Learned estimates of DFT results for possibly hypothetical materials:

With ML-DFT (r2SCAN), we obtain for orthorhombic InTa3O6 in Immm, No. 71 a ΔE_f of -2.5 eV atom⁻¹. Calculations on N on O's site in BaAl2O(BO3)2 in R32 (in the growth that favours it most) with ML-r2SCAN with HSE06 band edges (remark: further charges may be stable) yield a defect formation enthalpy with the Fermi energy at midgap of 2.7 eV. Calculations on rhombohedral Mo3Se3Br in R-3, No. 148 with ML-r2SCAN+rVV10, from the Fermi surface yield a direction-averaged plasma frequency of 1.2 eV. Calculations on amorphous Si58Ta28La8Al6 oxide with ML-hybrid DFT (HSE06) (remark: a learned potential made the glass) yield a predicted band gap including tail states of 5.2 eV.